Approximate values from a learned model for possibly hypothetical materials (not first-principles results)

Calculations on amorphous Se0.7Sn0.18Y0.12 with ML-r2SCAN with HSE06's shift (remark: a learned potential made the glass; this method failed a lab check) yield a predicted band gap energy by the Tauc method of 1.3 eV.

Calculations on amorphous Hf0.45Ta0.35Nb0.2O2.27 with ML-r2SCAN with HSE06's shift (remark: a learned potential made the glass; this method failed a lab check) yield a predicted band gap energy by the Tauc method of 4.5 eV.

With ML-r2SCAN with HSE06's shift, we obtain for amorphous boron oxynitride (BO0.169N0.887) (remark: a learned potential made the glass; this method failed a lab check) a predicted band gap energy by the Tauc method of 4.7 eV.

Calculations on amorphous Al0.61Si0.29Y0.1O1.65 with ML-r2SCAN with HSE06's shift (remark: a learned potential made the glass; this method failed a lab check) yield a predicted band gap energy by the Tauc method of 6.2 eV.

With ML-r2SCAN with HSE06's shift, we obtain for amorphous Hf26Te74 (remark: a learned potential made the glass; this method failed a lab check) a predicted band gap energy by the Tauc method of 1.2 eV.

With ML-r2SCAN with HSE06's shift, we obtain for amorphous Te0.51Ge0.38Sn0.07Hf0.04 (remark: a learned potential made the glass; this method failed a lab check) a predicted band gap energy by the Tauc method of 0.4 eV.

With ML-r2SCAN with HSE06's shift, we obtain for amorphous Hf88Si7Mg5 oxide (remark: a learned potential made the glass; this method failed a lab check) a predicted band gap energy by the Tauc method of 5.6 eV.

With ML-r2SCAN with HSE06's shift, we obtain for amorphous Ge0.51P0.25Sb0.24 (remark: a learned potential made the glass; this method failed a lab check) a predicted band gap energy by the Tauc method of 0.4 eV.